Surrogate-model predictions

Crystal, Space group, System, Method, Remark, Ε(-1/-2) referenced to the valence band edge [eV]
monoclinic HfO2, P21/c, Ni at an interstitial site and the F_i defect side by side, ML-predicted HSE06, shallow levels aren't counted, 5.55